Task: estimate the ML-r²SCAN+rVV10 with HSE06 band edges result for a N_S center in ordered MoSe₀.₅S₁.₅ (space group P3m1, #156) (in the growth regime where the defect forms most readily) (remark: further charges may be stable).
Answer: defect formation enthalpy with the Fermi energy at midgap 1.14 eV

Q: What does ML-r²SCAN+rVV10 give for Te₀.₈₅Ta₀.₁₅Ox glass (remark: a learned potential made the glass)?
A: The mass density (ρ) is 5.90 g/cm^3.